BaSrCeBiO6 (No. 2); ML-r²SCAN; ΔE_f -2.67 eV atom⁻¹